Surrogate-model predictions

{"compound": "CuAu-I ordered InGaAs2", "space_group": "P-4m2", "system": "Si_In-Mn_i complex, an ordered alloy", "method": "estimated HSE06", "remark": "shallow levels aren't counted", "transition level for +2/+1 relative to the VBM [eV]": 0.2}
{"compound": "β-Si3N4", "system": "vacancy left by a missing Si atom with substitutional P on the N site as its nearest neighbour", "method": "ML-predicted HSE06", "remark": "shallow levels aren't counted", "transition level above valence band (+2/+1) [eV]": 1.67}
{"compound": "alpha-Al2O3", "space_group": "R-3c", "system": "interstitial Cu next to interstitial O", "method": "ML-estimated HSE06", "remark": "shallow levels aren't counted", "thermodynamic +3/+2 level above the valence band [eV]": 0.79}
{"compound": "bixbyite Sc2O3", "system": "Be_Sc-Ti_Sc complex", "method": "ML-predicted HSE06", "remark": "shallow levels aren't counted", "-1/-2 level relative to the VBM [eV]": 5.11}
{"compound": "orthorhombic Si2N2O", "system": "first-neighbour pair formed by Sn substituting for Si and the N vacancy", "method": "surrogate HSE06", "remark": "shallow levels aren't counted", "transition level above valence band (+1/0) [eV]": 2.85}
{"compound": "B1 MgO", "system": "Li interstitial in the first coordination shell of an extra Fe atom between lattice sites", "method": "surrogate HSE06", "remark": "shallow levels aren't counted", "(+3/+2) level measured from the valence band maximum [eV]": 2.36}
{"compound": "B4 ZnO", "system": "extra C atom between lattice sites paired with Al on the Zn sublattice at nearest-neighbour distance", "method": "estimated HSE06", "remark": "shallow levels aren't counted", "thermodynamic +3/+2 level above the valence band [eV]": 0.52}
{"compound": "3C-SiC", "space_group": "F-43m", "system": "Ag occupying one C site directly beside one Ta atom in place of a host Si atom", "method": "ML-estimated HSE06", "remark": "shallow levels aren't counted", "transition level for -1/-2 relative to the VBM [eV]": 1.73}
{"compound": "monoclinic HfO2", "space_group": "P21/c", "system": "F_i defect immediately neighbouring one N atom in an interstitial position", "method": "surrogate HSE06", "remark": "shallow levels aren't counted", "+1/0 ionization level above the VBM [eV]": 2.24}
{"compound": "hexagonal La2O3", "space_group": "P-3m1", "system": "Ta on La's site next to interstitial vanadium (V, which isn't a vacancy)", "method": "ML-estimated DFT-HSE06", "remark": "shallow levels aren't counted", "transition level above valence band (0/-1) [eV]": 4.59}
{"compound": "tetragonal SrTiO3", "system": "nearest-neighbor pair of a vacant strontium site and selenium at an oxygen site", "method": "ML-HSE06", "remark": "shallow levels aren't counted", "transition level above valence band (+4/+2) [eV]": 0.87}
{"compound": "diamond-cubic Ge", "system": "1NN complex of a single B atom replacing Ge with the Be_i defect", "method": "ML-HSE06", "remark": "shallow levels aren't counted", "+1/-1 charge-state transition energy above the VBM [eV]": 0.56}
{"compound": "alpha-quartz SiO2", "space_group": "P3221", "system": "substitutional Sn on the Si site next to the Sn_Si substitutional defect", "method": "ML-estimated HSE06", "remark": "shallow levels aren't counted", "energy of the 0/-1 transition above the valence band top [eV]": 5.94}
{"compound": "Hf0.5Zr0.5O2 in hafnia's polar orthorhombic form, with Hf and Zr in alternate (001) planes", "system": "Li replacing a Hf atom beside an Al_Zr substitution", "method": "estimated HSE06", "remark": "shallow levels aren't counted", "(0/-1) level measured from the valence band maximum [eV]": 1.35}
{"compound": "zinc-blende AlAs", "system": "nearest-neighbor pair of an extra, interstitial H atom and a F_i interstitial", "method": "surrogate HSE06", "remark": "shallow levels aren't counted", "0/-2 level, VBM-referenced [eV]": 1.72}
{"compound": "hafnon, HfSiO4", "system": "B on the Si sublattice as a nearest neighbour of substitutional Na on the Hf site", "method": "ML-HSE06", "remark": "shallow levels aren't counted", "location of ε(-1/-2) above the valence band edge [eV]": 1.6}